# Approximate values from a learned model (not simulated directly)

Crystal & Symmetry & Case & Functional & Result \\
\hline
Al2BiTe3 & Pnnm, #58 & (0 1 0) surface & ML-r²SCAN+rVV10 & surface energy 0.24 J/m2 \\
KZn(SO4)Cl & P21/c & - & ML-r2SCAN & hole mass 13.2 m_e \\